Learned estimates of DFT results for possibly hypothetical materials.

When the (100) surface of DyCoBi (Pnma) is calculated with ML-DFT (r2SCAN), the work function Φ is 2.68 eV.
When a (0001) slab of rhombohedral CsTe2Zn (R-3m, rhombohedral) is calculated with ML-DFT (r2SCAN), the work function Φ is 2.79 eV.
We ran ML-r2SCAN+rVV10 on a (101) slab of orthorhombic InPO4 (Pnma, orthorhombic) and found that its surface energy per unit area is 1.03 J/m2.
When the tellurium self-interstitial in monoclinic Zn2TeS (Cm, monoclinic) is calculated with ML-r2SCAN+rVV10 with HSE06 band edges (remark: further charges may be stable), the E(+1/0) - E_VBM is 0.40 eV.
When a stack of two MnTaS3 monolayers is calculated with ML-r2SCAN+rVV10 (remark: this method failed a lab check), the ideal work of separation is 0.343 J/m2.
When N solute in Pd at 600 K is calculated with ML-DFT (r2SCAN), the ΔG_seg at grain boundaries is -0.36 eV.
We ran ML-r2SCAN+rVV10 on amorphous Ge15Bi65Se20 (remark: a learned potential made the glass) and found that its elastic modulus is 28.6 GPa.
When dilute-limit Si incorporation in tetragonal Sn (I41/amd, tetragonal) is calculated with ML-DFT (r2SCAN), the solution enthalpy referenced to the pure solute element is 0.95 eV.
We ran ML-r2SCAN with HSE06 band edges on the V2B3/c-BN(110) interface (remark: this method failed a lab check) and found that its electron Schottky barrier is 3.11 eV.
We ran ML-DFT (PBEsol) on monoclinic GdPaO4 (P2/c, monoclinic) and found that its static εr is 22.4.
When lithium incorporated on the barium sublattice in monoclinic BaSrSiO4 (P21/c, monoclinic) is calculated with ML-hybrid DFT (HSE06) (remark: further charges may be stable), the E(0/−1) - E_VBM is 0.73 eV.
When the interface of SrHfO3 with PbZrO3, pseudomorphic on KNbO3(001) is calculated with an ML model of a dielectric-dependent hybrid+SOC (remark: this method failed a lab check), the valence-band edge of SrHfO3 above that of PbZrO3 is -1.21 eV.
When triclinic ScCrS3 (P-1, triclinic) is calculated with ML-HSE06 with spin-orbit coupling where it matters, over all directions, the electron effective mass m* is 1.12 m₀.
When monoclinic BaYF5 (P21, monoclinic) is calculated with ML-r2SCAN+rVV10, the estimated energy band gap is 7.68 eV.
When Pb5Cd3S8 (R-3m) is calculated with ML-r2SCAN+rVV10, the ΔEf is -0.69 eV/atom.
When the (010) surface of Mg5O4F2 (Ibam) (from the bulk band edges) is calculated with ML-DFT (r2SCAN), the IP is 5.42 eV.
When dilute-limit Ge incorporation in cubic Cu (Fm-3m, cubic) is calculated with ML-DFT (r2SCAN), the solution enthalpy referenced to the pure solute element is 0.05 eV.
When the TiC(100)/monolayer MoSSe (S side down) junction is calculated with ML-r2SCAN+rVV10 with HSE06 band edges (remark: this method failed a lab check), the electron Schottky barrier is 0.35 eV.
We ran ML-r2SCAN with HSE06's shift on amorphous Zr58La21Al16Si5 oxynitride with 45% N (remark: a learned potential made the glass; this method failed a lab check) and found that its estimated Tauc bandgap Eg is 3.30 eV.
When Fm-3m PbF2(111) on P43212 Cu2S(101) is calculated with ML-r2SCAN+rVV10 with HSE06 band edges, the valence-band edge of PbF2 above that of Cu2S is -2.44 eV.
When a (102) slab of triclinic K8Ag8YBi7Cl40 (P-1, triclinic) is calculated with ML-DFT (r2SCAN), the IP is 6.32 eV.
When W(110) deposited on Pb-terminated PbTiO3(100) is calculated with ML-r2SCAN+rVV10 (remark: this method failed a lab check), the work of separation W_sep is 1.28 J/m2.
We ran ML-r2SCAN with HSE06's shift on melt-quenched amorphous Se44Sb30Ge26 (remark: a learned potential made the glass; this method failed a lab check) and found that its estimated Tauc bandgap Eg is 0.69 eV.
We ran ML-DFT (r2SCAN) on a (10-14) slab of rhombohedral Sm18Ni2OsO36 (R-3, rhombohedral) and found that its surface energy per unit area is 1.08 J/m2.
We ran ML-DFT (r2SCAN) on amorphous Sc83P17 (remark: a learned potential made the glass) and found that its ρ is 3.23 g cm⁻³.
We ran ML-DFT (r2SCAN) on melt-quenched amorphous Fe44B24Si19Co13 (remark: a learned potential made the glass) and found that its formation energy E_f is -0.07 eV/atom.
We ran ML-DFT (r2SCAN) on orthorhombic KSrCaYTe4 (Imma, orthorhombic) and found that its Tr(κL)/3 of the isotopically pure material at room temperature (BTE, r2SCAN functional) is 3.14 W/mK.
When orthorhombic NiPTe (Pmn21, orthorhombic) is calculated with ML-DFT (r2SCAN) (remark: without LO-TO splitting), the highest-frequency Γ mode without LO–TO splitting is 359 cm^-1.
When the a-NdO0.6N0.6–monolayer WSe2 interface is calculated with ML-r2SCAN with hybrid band edges (remark: a learned potential made the glass; this method failed a lab check; 4f levels left out), the conduction-band edge of Nd1O0.6N0.6 above that of WSe2 is 1.42 eV.
We ran ML-DFT (r2SCAN) on cubic Eu3CdO (Pm-3m, cubic) and found that its ΔEf is -1.38 eV/atom.
When melt-quenched amorphous Al0.94Si0.06O1.08N0.3 is calculated with ML-DFT (r2SCAN) (remark: a learned potential made the glass), the static k value is 8.8.
We ran ML-r2SCAN+rVV10 with HSE06 band edges on P-4m2 InGaSb2(100) [zincblende (110)] on R-3m SrZrN2(10-14) and found that its valence-band edge of InGaSb2 above that of SrZrN2 is 0.80 eV.